ML-HSE06+SOC predicts that In0.5625Al0.1875Ga0.25As/InAs0.1875P0.8125 on InP(001) (remark: this method failed a lab check) has a CBO (InAs$_{0.1875}$P$_{0.8125}$ − In$_{0.5625}$Al$_{0.1875}$Ga$_{0.25}$As) of 0.1 eV.
ML-HSE06+SOC gives the In$_{0.25}$Ga$_{0.75}$As$_{0.75}$Sb$_{0.25}$/CdSe interface (substrate: InP(110)) (remark: this method failed a lab check) a CBO (CdSe − In$_{0.25}$Ga$_{0.75}$As$_{0.75}$Sb$_{0.25}$) of -0.1 eV.
ML-HSE06+SOC gives the Al$_{x}$Ga$_{1-x}$As (x = 0.4375)/Al$_{0.75}$Ga$_{0.25}$As$_{0.375}$P$_{0.625}$ interface (substrate: GaAs(001)) (remark: this method failed a lab check) a CBO (Al$_{0.75}$Ga$_{0.25}$As$_{0.375}$P$_{0.625}$ − Al$_{0.4375}$Ga$_{0.5625}$As) of -0.4 eV.
ML-HSE06+SOC gives Al0.25Ga0.75As0.8125P0.1875/GaAs on GaAs(001) (remark: this method failed a lab check) a CBO (GaAs − Al$_{0.25}$Ga$_{0.75}$As$_{0.8125}$P$_{0.1875}$) of -0.3 eV.
ML-HSE06+SOC gives GaAs/In0.0625Al0.9375As0.5P0.5 on Si(001) (remark: this method failed a lab check) a CBO (In$_{0.0625}$Al$_{0.9375}$As$_{0.5}$P$_{0.5}$ − GaAs) of -0.3 eV.
ML-HSE06+SOC gives InAs0.875P0.125/InP on InP(001) (remark: this method failed a lab check) a CBO (InP − InAs$_{0.875}$P$_{0.125}$) of 0.4 eV.
ML-HSE06+SOC predicts that the In$_{x}$Ga$_{1-x}$Sb (x = 0.25)/Al$_{x}$Ga$_{1-x}$N (x = 0.0625) interface (substrate: In$_{0.125}$Ga$_{0.875}$N(0001)) (remark: this method failed a lab check) has a CBO (Al$_{0.0625}$Ga$_{0.9375}$N − In$_{0.25}$Ga$_{0.75}$Sb) of 0.3 eV.
ML-HSE06+SOC gives the AlSb/Al$_{x}$Ga$_{1-x}$Sb (x = 0.0625) interface (substrate: InP(001)) (remark: this method failed a lab check) a CBO (Al$_{0.0625}$Ga$_{0.9375}$Sb − AlSb) of 0.1 eV.
ML-HSE06+SOC predicts that the ZnS$_{0.25}$Se$_{0.375}$Te$_{0.375}$/In$_{x}$Ga$_{1-x}$P (x = 0.4375) interface (substrate: Al$_{0.9375}$Ga$_{0.0625}$As(001)) (remark: this method failed a lab check) has a CBO (In$_{0.4375}$Ga$_{0.5625}$P − ZnS$_{0.25}$Se$_{0.375}$Te$_{0.375}$) of -0.1 eV.
ML-HSE06+SOC predicts that In0.3125Ga0.6875P/In0.9375Ga0.0625As0.8125P0.1875 on GaAs(001) (remark: this method failed a lab check) has a CBO (In$_{0.9375}$Ga$_{0.0625}$As$_{0.8125}$P$_{0.1875}$ − In$_{0.3125}$Ga$_{0.6875}$P) of -0.8 eV.
ML-HSE06+SOC predicts that In0.125Ga0.875As/In0.9375Al0.0625P on GaAs(001) (remark: this method failed a lab check) has a CBO (In$_{0.9375}$Al$_{0.0625}$P − In$_{0.125}$Ga$_{0.875}$As) of 0.1 eV.
ML-HSE06+SOC predicts that the In$_{0.4375}$Al$_{0.5625}$As$_{0.4375}$Sb$_{0.5625}$/InAs$_{1-x}$P$_{x}$ (x = 0.625) interface (substrate: GaSb(001)) (remark: this method failed a lab check) has a CBO (InAs$_{0.375}$P$_{0.625}$ − In$_{0.4375}$Al$_{0.5625}$As$_{0.4375}$Sb$_{0.5625}$) of -0.7 eV.
ML-HSE06+SOC predicts that the GaAs$_{1-x}$Sb$_{x}$ (x = 0.9375)/In$_{0.625}$Ga$_{0.375}$As$_{0.8125}$Sb$_{0.1875}$ interface (substrate: GaAs(001)) (remark: this method failed a lab check) has a CBO (In$_{0.625}$Ga$_{0.375}$As$_{0.8125}$Sb$_{0.1875}$ − GaAs$_{0.0625}$Sb$_{0.9375}$) of -0.6 eV.
ML-HSE06+SOC predicts that GaAs0.375Sb0.625/In0.375Ga0.625As0.8125Sb0.1875 on InP(001) (remark: this method failed a lab check) has a CBO (In$_{0.375}$Ga$_{0.625}$As$_{0.8125}$Sb$_{0.1875}$ − GaAs$_{0.375}$Sb$_{0.625}$) of -0.5 eV.
ML-HSE06+SOC predicts that the Zn$_{0.5}$Cd$_{0.5}$S$_{0.375}$Se$_{0.625}$/In$_{0.125}$Al$_{0.875}$As$_{0.5}$Sb$_{0.5}$ interface (substrate: InAs$_{0.5625}$Sb$_{0.4375}$(110)) (remark: this method failed a lab check) has a CBO (In$_{0.125}$Al$_{0.875}$As$_{0.5}$Sb$_{0.5}$ − Zn$_{0.5}$Cd$_{0.5}$S$_{0.375}$Se$_{0.625}$) of 1.0 eV.
ML-HSE06+SOC predicts that the Ge/Zn$_{0.875}$Mg$_{0.125}$S$_{0.375}$Se$_{0.5}$Te$_{0.125}$ interface (substrate: GaAs$_{0.25}$P$_{0.75}$(110)) (remark: this method failed a lab check) has a CBO (Zn$_{0.875}$Mg$_{0.125}$S$_{0.375}$Se$_{0.5}$Te$_{0.125}$ − Ge) of 0.3 eV.
ML-HSE06+SOC gives the Al$_{0.0625}$Ga$_{0.9375}$As$_{0.5}$Sb$_{0.5}$/InP interface (substrate: GaAs(001)) (remark: this method failed a lab check) a CBO (InP − Al$_{0.0625}$Ga$_{0.9375}$As$_{0.5}$Sb$_{0.5}$) of -0.4 eV.
ML-HSE06+SOC gives the ZnSe/GaAs$_{1-x}$P$_{x}$ (x = 0.5625) interface (substrate: In$_{0.0625}$Al$_{0.9375}$P(001)) (remark: this method failed a lab check) a CBO (GaAs$_{0.4375}$P$_{0.5625}$ − ZnSe) of 0.2 eV.
ML-HSE06+SOC predicts that the Al$_{0.4375}$Ga$_{0.5625}$As$_{0.4375}$P$_{0.5625}$/MgS interface (substrate: In$_{0.375}$Ga$_{0.625}$As(001)) (remark: this method failed a lab check) has a CBO (MgS − Al$_{0.4375}$Ga$_{0.5625}$As$_{0.4375}$P$_{0.5625}$) of 0.5 eV.
ML-HSE06+SOC predicts that the AlSb/In$_{0.625}$Al$_{0.1875}$Ga$_{0.1875}$As interface (substrate: In$_{0.4375}$Ga$_{0.5625}$P(001)) (remark: this method failed a lab check) has a CBO (In$_{0.625}$Al$_{0.1875}$Ga$_{0.1875}$As − AlSb) of -0.2 eV.
ML-HSE06+SOC predicts that the In$_{0.1875}$Ga$_{0.8125}$As$_{0.0625}$Sb$_{0.9375}$/ZnS$_{1-x}$Te$_{x}$ (x = 0.5625) interface (substrate: InP(001)) (remark: this method failed a lab check) has a CBO (ZnS$_{0.4375}$Te$_{0.5625}$ − In$_{0.1875}$Ga$_{0.8125}$As$_{0.0625}$Sb$_{0.9375}$) of 0.2 eV.
ML-HSE06+SOC predicts that the Si$_{1-x}$Ge$_{x}$ (x = 0.875)/GaAs interface (substrate: Si$_{0.5}$Ge$_{0.5}$(001)) (remark: this method failed a lab check) has a CBO (GaAs − Si$_{0.125}$Ge$_{0.875}$) of 0.0 eV.
ML-HSE06+SOC gives the In$_{0.9375}$Al$_{0.0625}$As$_{0.9375}$Sb$_{0.0625}$/In$_{0.25}$Al$_{0.75}$As$_{0.3125}$Sb$_{0.6875}$ interface (substrate: GaSb(110)) (remark: this method failed a lab check) a CBO (In$_{0.25}$Al$_{0.75}$As$_{0.3125}$Sb$_{0.6875}$ − In$_{0.9375}$Al$_{0.0625}$As$_{0.9375}$Sb$_{0.0625}$) of 1.3 eV.
ML-HSE06+SOC predicts that the In$_{0.75}$Ga$_{0.25}$As$_{0.875}$P$_{0.125}$/InAs$_{1-x}$P$_{x}$ (x = 0.9375) interface (substrate: InP(001)) (remark: this method failed a lab check) has a CBO (InAs$_{0.0625}$P$_{0.9375}$ − In$_{0.75}$Ga$_{0.25}$As$_{0.875}$P$_{0.125}$) of 0.3 eV.